# Surrogate-model predictions for known or invented materials

Calculations on zirconium interstitial migration in tetragonal Zr2N (I41/amd) (path: the easiest) with ML-r2SCAN+rVV10 on a learned potential's paths yield a diffusion energy barrier of 0.89 eV.

With ML-r2SCAN on a learned potential's paths, we obtain for silicon diffusion via vacancies in tetragonal K2MgSiSe4 (I41/acd) (ion charge: 1, path: the easiest) a diffusion energy barrier of 1.05 eV.

Calculations on silicon diffusion via vacancies in orthorhombic Zr2GeSi3 (C2221) (path: the easiest) with ML-r2SCAN on a learned potential's paths yield a diffusion energy barrier of 0.49 eV.

Calculations on zinc interstitial migration in triclinic Cd8Zn8OSe7S8 (P1) (ion charge: 2, path: the easiest) with ML-HSE06 on a learned potential's paths yield a diffusion energy barrier of 0.75 eV.

With ML-HSE06 on a learned potential's paths, we obtain for cadmium diffusion via vacancies in orthorhombic Cd3WN4 (Pmn21) (ion charge: 2, path: the easiest) a diffusion energy barrier of 0.91 eV.

Calculations on sulfur interstitial migration in cubic Be4Se3S (P-43m) (path: the easiest) with ML-HSE06 on a learned potential's paths yield a diffusion energy barrier of 0.55 eV.

Calculations on lutetium diffusion via vacancies in monoclinic Lu6Hf4O17 (P2/c) (ion charge: 3, path: the easiest) with ML-HSE06 on a learned potential's paths yield a diffusion energy barrier of 2.13 eV.

With ML-HSE06 on a learned potential's paths, we obtain for lanthanum interstitial migration in tetragonal La2OSe2 (P4/nmm) (ion charge: 3, path: the easiest) a diffusion energy barrier of 1.37 eV.